Surrogate-model predictions

1. beta-Ga2O3 (C2/m), first-neighbour pair formed by the Be_Ga substitutional defect and Se substituting for O: ML-HSE06 association energy for Be_Ga(+1) + Se_O(+2) → Be_Ga–Se_O(+3) 2.94 eV
2. 3C-SiC, N at a site normally held by C as a nearest neighbour of Al occupying one Si site: estimated HSE06 binding energy when E_F lies at mid-gap 0.95 eV
3. monoclinic HfO2, Ba_Hf-Si_O pair: ML-predicted HSE06 stabilization energy of the pair in Ba_Hf(-2) + Si_O(+6) → Ba_Hf–Si_O(+4) 4.37 eV
4. α-Al2O3, interstitial H atom directly beside substitutional Sc on the Al site: surrogate HSE06 binding energy for all-neutral constituents 0.25 eV
5. monoclinic ZrO2, Al_Zr-Ni_i pair: ML-predicted HSE06 binding energy (positive if they attract) (Fermi level at the conduction band's bottom) 0.56 eV
6. rhombohedral LaAlO3 (R-3c), sodium at an aluminum site beside copper at a lanthanum site: ML-predicted HSE06 binding energy of the complex formed via Cu_La(0) + Na_Al(0) → Cu_La–Na_Al(0) 1.58 eV
7. hexagonal BN, nearest-neighbor pair of substitutional tungsten on the boron sublattice and a germanium atom occupying a boron site: ML-HSE06 fixed-charge binding energy for Ge_B(+1) + W_B(+2) → Ge_B–W_B(+3) -1.36 eV
8. diamond cubic Si, nearest-neighbour pair of one Fe atom in an interstitial position and substitutional Zn on the Si site: estimated HSE06 binding energy associated with Zn_Si(0) + Fe_i(+1) → Zn_Si–Fe_i(+1) 1.14 eV
9. zinc-blende InP (F-43m), Cl_i defect in the first coordination shell of Fe substituting for In: ML-HSE06 reaction energy gain for Fe_In(-1) + Cl_i(+1) → Fe_In–Cl_i(0) 0.99 eV
10. alpha-quartz SiO2 (P3221), V_Si vacancy beside N replacing an O atom: ML-estimated HSE06 defect-pair binding energy for N_O(0) + v_Si(0) → N_O–v_Si(0) 3.3 eV